{"compound": "Al2Pb2S5", "space_group": "P-3m1, #164", "method": "ML-HSE06+D3", "estimated band-gap energy [eV]": 1.5}
{"compound": "AsO4Tm", "space_group": "I4_1/amd, #141", "method": "ML-r²SCAN", "remark": "without LO-TO splitting", "ω_max(Γ) [cm⁻¹]": 905}
{"compound": "amorphous Co82B11Ba7", "method": "ML-r²SCAN", "remark": "a learned potential made the glass", "mass density ρm [g/cm^3]": 7.7}
{"compound": "Mg3MoN2O2(11-20) surface", "space_group": "P6_3/mmc, #194", "method": "ML-r²SCAN", "VBM depth below vacuum [eV]": 3.4}
{"compound": "cubic CdSe(110) covered by monoclinic BiSe2(10-1)", "method": "ML-r2SCAN+rVV10 with HSE06 band edges", "hole barrier from BiSe2 into CdSe [eV]": 0.4}
{"compound": "As2CaFr2O8Sr", "space_group": "R3m, #160", "method": "ML-r²SCAN", "high-frequency dielectric constant": 3.0}
{"compound": "MgCu2 on O-terminated diamond(111)", "method": "ML-r2SCAN with HSE06 band edges", "remark": "this method failed a lab check", "Ec − EF at the interface [eV]": 4.5}
{"compound": "Na8P4Sn(100) surface", "space_group": "Fd-3m, #227", "method": "ML-r2SCAN+rVV10", "E_surf [J/m2]": 0.5}
{"compound": "MgIr2/InGaP2(001) interface", "method": "ML-r2SCAN with HSE06 band edges", "remark": "this method failed a lab check", "Ec − EF at the interface [eV]": 0.7}
{"compound": "bilayer TaPd2Te2", "method": "ML-r2SCAN+rVV10", "remark": "this method failed a lab check", "work of adhesion (Wad) [J/m2]": 0.37}
{"compound": "interface between Cr(110) and rock salt-type KBr(001)", "method": "ML-r2SCAN+rVV10 with HSE06 band edges", "Ec − EF at the interface [eV]": 1.4}
{"compound": "Rb2SiF6", "space_group": "P-3m1", "method": "ML-HSE06", "estimated band-gap energy [eV]": 10.0}